Surrogate-model predictions

SiGe, ordered as zinc blende (the real alloy is random), Be_Si-Ni_i pair
functional: surrogate HSE06
binding energy (positive if they attract) (between neutral defects): 1.29 eV

polar orthorhombic HfO2, W on Hf's site next to interstitial H
functional: ML-estimated HSE06
binding energy (positive if they attract) (W_Hf(-4) + H_i(-1) → W_Hf–H_i(-5)): 0.07 eV